Machine-learning estimates, not calculations

| Compound | Functional | Remark | Work of separation [J/m²] |
|---|---|---|---|
| Pm-3n Nb3Sn(110) on Pca21 HfO2(100) | surrogate r²SCAN+rVV10 | this method failed a lab check: work of separation | 2.23 |
| InP (100) (F-43m) on top of ZnTe (110) (F-43m) | surrogate r²SCAN+rVV10 | - | 0.6 |
| Nb (100) (Im-3m) on top of Ni2B (101) (I4/mcm) | surrogate r²SCAN+rVV10 | - | 4.94 |
| NiO (100) (Fm-3m) on top of SrS (100) (Fm-3m) | surrogate r²SCAN+rVV10 | - | 0.68 |